Estimated by a model fitted to DFT

Formula  Functional  Remark  Interface separation energy [J/m²]
R-3m CuGaO2(01-12) on P4/nmm PrOBr(001)  ML-estimated r2SCAN+rVV10  -  0.38
PrOI(001) (P4/nmm) covered by Pt2Ge3(100) (Pnma)  ML-estimated r2SCAN+rVV10  this method failed a lab check: work of separation  0.37
AlO2H(100) (Pnma) covered by LiBr(110) (Fm-3m)  ML-estimated r2SCAN+rVV10  -  0.24
C2/c LaNbO4(22-1) on P-3m1 CaMg2Sb2(0001)  ML-estimated r2SCAN+rVV10  -  1.04
TiSi2(010) (Fddd) covered by Tc(10-10) (P63/mmc)  ML-estimated r2SCAN+rVV10  -  4.25
AlF3(10-14) (R-3c) covered by LaCd(110) (Pm-3m)  ML-estimated r2SCAN+rVV10  this method failed a lab check: work of separation  0.99
CoPt(100) (P4/mmm) covered by Ti2O(10-10) (P-3m1)  ML-estimated r2SCAN+rVV10  -  5.07
FeAl6(001) (Cmcm) covered by La2BiO2(101) (I4/mmm)  ML-estimated r2SCAN+rVV10  -  1.55